Estimates for ideal, clean interfaces

We ran ML-estimated r2SCAN+rVV10 on a monoclinic NbAs$_2$(20$\bar{1}$)/P-AuBr(001) stack (remark: this method failed a lab check: work of separation) and found that its work of separation W$_{sep}$ is 0.3 J m-2. When a kagome CoSn(0001)/monoclinic Pt$_5$Se$_4$(001) stack is calculated with ML-estimated r2SCAN+rVV10, the work of separation W$_{sep}$ is 2.02 J m-2. We ran ML-estimated r2SCAN+rVV10 on an orthorhombic HfSi(210)/trigonal Rb$_2$PtC$_2$(10$\bar{1}$0) stack (remark: this method failed a lab check: work of separation) and found that its work of separation W$_{sep}$ is 0.43 J m-2. When a hexagonal Ta$_2$GaC(0001)/rhombohedral Sb$_2$Te$_3$(0001) stack is calculated with ML-estimated r2SCAN+rVV10 (remark: this method failed a lab check: work of separation), the work of separation W$_{sep}$ is 2.26 J m-2.